Machine-learning estimates, not calculations

Pnma Ni2Ge(001) on Pnma TlAgTe(101); estimated r2SCAN+rVV10 (remark: this method failed a lab check: work of separation); interfacial work of separation: 1.84 J/m^2
Fd-3m LaRh2(100) on I4/mmm In(110); estimated r2SCAN+rVV10; interfacial work of separation: 2.64 J/m^2
WN(0001)/Na2Te(110) interface; estimated r2SCAN+rVV10 (remark: this method failed a lab check: work of separation); interfacial work of separation: 1.26 J/m^2
Fd-3m HfW2(110) on I4/m Ti4O5(101); estimated r2SCAN+rVV10; interfacial work of separation: 4.23 J/m^2